Predictions of a model fitted to DFT for real and hypothetical materials (not simulated directly).

We ran ML-r2SCAN+rVV10 on a two-layer VOCl2 slab (remark: this method failed a lab check) and found that its work of separation W_sep is 0.21 J/m^2.
When a two-layer As2O3 slab is calculated with ML-r2SCAN+rVV10 (remark: this method failed a lab check), the work of separation W_sep is 0.28 J/m^2.
When a two-layer NaB(OH)4 slab is calculated with ML-r2SCAN+rVV10 (remark: this method failed a lab check), the work of separation W_sep is 0.56 J/m^2.
When a two-layer CoPtS4 slab is calculated with ML-r2SCAN+rVV10 (remark: this method failed a lab check), the work of separation W_sep is 0.68 J/m^2.
We ran ML-r2SCAN+rVV10 on a two-layer WAg2S4 slab (remark: this method failed a lab check) and found that its work of separation W_sep is 0.24 J/m^2.
We ran ML-r2SCAN+rVV10 on bilayer LaAgP2Te6 (remark: this method failed a lab check) and found that its work of separation W_sep is 0.29 J/m^2.
We ran ML-r2SCAN+rVV10 on a two-layer ScOCl slab (remark: this method failed a lab check) and found that its work of separation W_sep is 0.21 J/m^2.
We ran ML-r2SCAN+rVV10 on a two-layer GeAs2Te4 slab (remark: this method failed a lab check) and found that its work of separation W_sep is 0.34 J/m^2.
We ran ML-r2SCAN+rVV10 on bilayer ZrTe3 (remark: this method failed a lab check) and found that its work of separation W_sep is 0.38 J/m^2.
We ran ML-r2SCAN+rVV10 on a two-layer SnP2 slab (remark: this method failed a lab check) and found that its work of separation W_sep is 0.36 J/m^2.
When a two-layer Mn2Ga2S5 slab is calculated with ML-r2SCAN+rVV10 (remark: this method failed a lab check), the work of separation W_sep is 0.27 J/m^2.
We ran ML-r2SCAN+rVV10 on bilayer HgPSe3 (remark: this method failed a lab check) and found that its work of separation W_sep is 0.27 J/m^2.
We ran ML-r2SCAN+rVV10 on a two-layer SbS2 slab (remark: this method failed a lab check) and found that its work of separation W_sep is 0.32 J/m^2.
When a two-layer SrBr2 slab is calculated with ML-r2SCAN+rVV10 (remark: this method failed a lab check), the work of separation W_sep is 0.22 J/m^2.
We ran ML-r2SCAN+rVV10 on bilayer InNH3F3 (remark: this method failed a lab check) and found that its work of separation W_sep is 0.53 J/m^2.
We ran ML-r2SCAN+rVV10 on bilayer Nb2S6Br (remark: this method failed a lab check) and found that its work of separation W_sep is 0.27 J/m^2.